| compound | space group | theory | lowest plasmon [eV] |
|---|---|---|---|
| Pd2AgNi6Zn7La4 | C2 | ML-DFT-r2SCAN | 12.0 |
| Al2AgY6 | Immm | ML-DFT-r2SCAN | 12.3 |
| Hf2La10Sb2SeS8 | P-3m1 | ML-r2SCAN+rVV10 | 13.6 |
| RuFeLaSi2 | I-4m2 | ML-DFT-r2SCAN | 15.6 |
| TeMoB3 | Fmmm | ML-DFT-r2SCAN | 20.3 |
| La3Ga3Pt2Al | P-62m | ML-DFT-r2SCAN | 13.1 |
| Sc4C3Zn | P4/mmm | ML-DFT-r2SCAN | 13.4 |
| In2Eu6O | Fm-3m | ML-DFT-r2SCAN | 10.2 |
| Rh7PdIrIn6 | Cmme | ML-DFT-r2SCAN | 13.9 |
| GaSnCu4 | F-43m | ML-DFT-r2SCAN | 14.5 |
| GaHf5Nb6 | Immm | ML-DFT-r2SCAN | 18.5 |
| BiSn3Fe4Sr2 | P-4m2 | ML-DFT-r2SCAN | 13.2 |
| Cr4Cu | I4/mmm | ML-DFT-r2SCAN | 13.1 |
| Y3HfTi6GaRu3 | R-3m | ML-DFT-r2SCAN | 14.2 |
| TaCuAl2 | P4/mmm | ML-DFT-r2SCAN | 18.5 |
| Si5Al | Amm2 | ML-DFT-r2SCAN | 15.8 |